YOF(0001)/Ba2TiSi2O8(100) heterojunction
functional: ML-r2SCAN+rVV10 with HSE06 band edges
valence band offset ΔE_v (positive if lower in Ba2TiSi2O8): 0.8 eV